Estimates from a network trained on simulations for materials that may not exist

* cubic YPt₃(100) on a cubic InSb(100) substrate: ML-r2SCAN+rVV10 with HSE06 band edges (remark: this method failed a lab check) n-type barrier height 0.05 eV
* I4/mcm Zr2Si(001) on R-3m Cs2O(0001): ML-r2SCAN+rVV10 with HSE06 band edges (remark: this method failed a lab check) n-type barrier height 1.69 eV
* Fm-3m TiN(100) on Pnma BaCl2(101): ML-r2SCAN+rVV10 with HSE06 band edges (remark: this method failed a lab check) n-type barrier height 1.15 eV
* hexagonal AuSn(101̄0) on a tetragonal Cu₂ZnGeS₄(001) substrate: ML-r2SCAN+rVV10 with HSE06 band edges (remark: this method failed a lab check) n-type barrier height 0.66 eV
* hexagonal Co(0001) on a cubic BaO(100) substrate: ML-r2SCAN+rVV10 with HSE06 band edges (remark: this method failed a lab check) n-type barrier height 1.01 eV
* orthorhombic Zr₃AlN(001) on a rhombohedral Bi₂Se₃(0001) substrate: ML-r2SCAN+rVV10 with HSE06 band edges (remark: this method failed a lab check) n-type barrier height -0.53 eV
* tetragonal W₅Si₃(100) on a rhombohedral Ba₃As₂O₈(0001) substrate: ML-r2SCAN+rVV10 with HSE06 band edges (remark: this method failed a lab check) n-type barrier height 1.91 eV
* hexagonal Zr(101̄0) on a trigonal CaMg₂N₂(0001) substrate: ML-r2SCAN+rVV10 with HSE06 band edges (remark: this method failed a lab check) n-type barrier height 1.36 eV
* orthorhombic ScGe₂(010) on a cubic Na₂Se(110) substrate, fit 2: ML-r2SCAN+rVV10 with HSE06 band edges (remark: this method failed a lab check) n-type barrier height 0.55 eV
* β-W(110) on a cubic In₂O₃(100) substrate: ML-r2SCAN+rVV10 with HSE06 band edges (remark: this method failed a lab check) n-type barrier height -0.46 eV
* hexagonal Ru(0001) on an anti-bixbyite Mg₃P₂(100) substrate: ML-r2SCAN+rVV10 with HSE06 band edges (remark: this method failed a lab check) n-type barrier height 0.47 eV
* fluorite-type PrH₂(111) on a cubic KMgF₃(100) substrate: ML-r2SCAN+rVV10 with HSE06 band edges (remark: this method failed a lab check; 4f levels left out) n-type barrier height 2.55 eV
* Fm-3m Ag(111) on P3221 SiO2(10-10): ML-r2SCAN+rVV10 with HSE06 band edges (remark: this method failed a lab check) n-type barrier height 3.96 eV
* rock-salt ErAs(100) on a tetragonal InGaP₂(100) [zincblende (110)] substrate: ML-r2SCAN+rVV10 with HSE06 band edges (remark: this method failed a lab check; 4f levels left out) n-type barrier height 0.99 eV
* orthorhombic YSi(001) on a monoclinic YTaO₄(001) substrate, fit 4: ML-r2SCAN+rVV10 with HSE06 band edges (remark: this method failed a lab check) n-type barrier height 0.79 eV
* P213 CoSi(100) on P42/mnm GeO2(100): ML-r2SCAN+rVV10 with HSE06 band edges (remark: this method failed a lab check) n-type barrier height 0.09 eV
* CsCl-type LiTl(111) on a cubic CaSe(100) substrate, fit 2: ML-r2SCAN+rVV10 with HSE06 band edges (remark: this method failed a lab check) n-type barrier height 0.66 eV
* monoclinic NbTe₂(201̄) on a trigonal La₂O₃(0001) substrate: ML-r2SCAN+rVV10 with HSE06 band edges (remark: this method failed a lab check) n-type barrier height 3.82 eV
* A15 Nb₃Au(110) on a trigonal MgI₂(0001) substrate: ML-r2SCAN+rVV10 with HSE06 band edges (remark: this method failed a lab check) n-type barrier height 0.60 eV
* Cmcm TiSi2(010) on C2/m CuNbO3(021): ML-r2SCAN+rVV10 with HSE06 band edges (remark: this method failed a lab check) n-type barrier height 0.44 eV
* orthorhombic Zr₃AlN(010) on a rhombohedral RbErO₂(101̄4) substrate: ML-r2SCAN+rVV10 with HSE06 band edges (remark: this method failed a lab check; 4f levels left out) n-type barrier height 0.64 eV
* rock-salt HoAs(100) on a tetragonal ZnP₂(001) substrate: ML-r2SCAN+rVV10 with HSE06 band edges (remark: this method failed a lab check; 4f levels left out) n-type barrier height 1.06 eV
* hexagonal Zr(0001) on a tetragonal ZrO₂(001) substrate: ML-r2SCAN+rVV10 with HSE06 band edges (remark: this method failed a lab check) n-type barrier height 0.82 eV
* hexagonal Tc(0001) on an orthorhombic PbO(100) substrate: ML-r2SCAN+rVV10 with HSE06 band edges (remark: this method failed a lab check) n-type barrier height 0.48 eV